Estimates, from a fitted model

# ML-estimated band-gap energy [electronvolts]; ML-estimated thermal conductivity [W/(m K)]; ML-estimated bulk modulus [GPa]; ML-estimated Debye temperature [K]; ML-estimated atomic volume Ω [Å³]
Zn0.95Ca0.05O (zinc calcium oxide) (P63mc, hexagonal): 3.30 12.9 135 411 12.26
AlAs0.4Sb0.6: 1.65 21.7 64 327 26.2
Pb0.94Mg0.06S (lead magnesium sulfide): 0.63 1.37 52 194 25.9
PbBiO2N: 1.21 1.99 83 231 15.67
CaCu2O2: 3.31 2.02 92 323 13.38
Cs5CuI3Br4: 3.56 0.374 12.8 115 42.7
Li2TbN5O15: 4.72 1.52 28.8 303 12.07
Sr2Ni0.35Zn0.65TeO6: 3.93 1.88 135 388 12.60
KLaGe0.95Sn0.05S4: 3.29 1.14 25.4 222 26.4
TaAgO0.9S2.1: 1.24 1.16 110 267 16.79
Sm2S5 (samarium sulfide): 2.05 1.57 68 294 21.1
Zn0.23Cu1.77O (zinc copper oxide): 2.05 2.51 111 219 12.85
Ga0.79In0.21As0.35P0.65: 1.95 7.9 78 364 22.1
HoFe0.1Cr0.9O3: 2.70 3.63 201 519 10.94
Ca3Bi2S6 (calcium bismuth sulfide): 1.40 1.16 51 257 24.7
Rb0.03Ag1.97Te: 0.18 0.290 56 153 23.3
Sb5.5Bi0.5Pb4S13: 1.39 0.67 31.1 187 24.8
Sb0.97Bi0.95S1.848Se1.232: 1.05 0.75 34.7 180 25.7
Fe0.15Ni0.85Rh2Se4: 0.35 1.52 85 244 17.91
LiAlI3 (lithium aluminum iodide): 3.49 0.69 15.0 133 34.0
H2CO3: 7.69 2.60 11.3 318 9.91
Sb1.6B0.4Te3: 0.42 0.75 33.7 157 30.5
BaAu2Se0.05S1.95: 2.43 0.86 37.2 129 26.1
LiLaGeS4: 3.18 1.41 42.2 275 22.4